These calculated values have been blurred a little, so none is exact.

Going by approximate HSE06, the binding energy (positive if they attract) (Fermi level at the conduction band's bottom) for a defect pair of substitutional indium on the hafnium site and substitutional titanium on the hafnium site ($\mathrm{In_{Hf}}$–$\mathrm{Ti_{Hf}}$) in m-hafnium oxide should be 0.08 eV.
Approximate r²SCAN binding energy (positive if they attract) (Sr_Zr(0) + Sr_Zr(0) → Sr_Zr–Sr_Zr(0)) for a defect pair of substitutional strontium on the zirconium site and substitutional strontium on the zirconium site ($\mathrm{Sr_{Zr}}$–$\mathrm{Sr_{Zr}}$) in monoclinic zirconia (P2$_1$/c, #14) (remark: the host may rearrange around Sr_Zr–Sr_Zr(0); the host may rearrange around Sr_Zr(0)): 1.42 eV.
Within approximate HSE06, the binding energy (positive if they attract) (Hf_Si(0) + v_Si(0) + h⁺ → Hf_Si–v_Si(+1)) for a defect pair of substitutional hafnium on the silicon site and a missing silicon atom ($\mathrm{Hf_{Si}}$–$\mathrm{V_{Si}}$) in alpha-quartz silica (P3$_2$21, #154) (remark: a lower state of Hf_Si–v_Si(+1) may be missing; Hf_Si–v_Si can rearrange into a lower defect) comes to about 3.37 eV.
With exchange and correlation described by approximate HSE06, the binding energy (positive if they attract) (Mg_Ga(-1) + O_As(-1) → Mg_Ga–O_As(-2)) for a defect pair of substitutional magnesium on the gallium site and substitutional oxygen on the arsenic site ($\mathrm{Mg_{Ga}}$–$\mathrm{O_{As}}$) in zinc-blende gallium arsenide (remark: the host may rearrange around O_As(-1)) is 0.82 eV.
This section concerns a defect pair of substitutional scandium on the hafnium site and a missing oxygen atom ($\mathrm{Sc_{Hf}}$–$\mathrm{V_{O}}$) in monoclinic hafnium oxide, whose binding energy (positive if they attract) (Sc_Hf(-1) + v_O(-1) → Sc_Hf–v_O(-2)) in approximate r²SCAN is 0.0 eV.
For a defect pair of substitutional carbon on the oxygen site and substitutional silicon on the gallium site ($\mathrm{C_{O}}$–$\mathrm{Si_{Ga}}$) in monoclinic gallium oxide (remark: C_O–Si_Ga(+5) may not be converged), the binding energy (positive if they attract) (C_O(+4) + Si_Ga(+1) → C_O–Si_Ga(+5)) at the approximate PBE0 level of theory is -1.07 eV.
Estimated binding energy (positive if they attract) (N_O(0) + v_Mg(-2) → N_O–v_Mg(-2)) for a defect pair of substitutional nitrogen on the oxygen site and a missing magnesium atom ($\mathrm{N_{O}}$–$\mathrm{V_{Mg}}$) in B1 magnesium oxide (remark: N_O–v_Mg can rearrange into a lower defect) (approximate PBE0): about 0.74 eV.
According to approximate HSE06, the binding energy (positive if they attract) (Fermi level at the conduction band's bottom) for a defect pair of substitutional nitrogen on the oxygen site and a missing oxygen atom ($\mathrm{N_{O}}$–$\mathrm{V_{O}}$) in ferroelectric orthorhombic hafnium oxide (remark: a level of N_O–v_O may be missing) equals about -0.2 eV.
